A fitted model's guesses for possibly hypothetical materials

| Formula | Symmetry | Theory | Estimated band gap E$_{g}$ [eV] |
|---|---|---|---|
| Ga$_{3}$Hf$_{2}$N$_{15}$Sr$_{3}$Y$_{6}$Zr | P2/m | ML-rev-vdW-DF2 | 0.4 |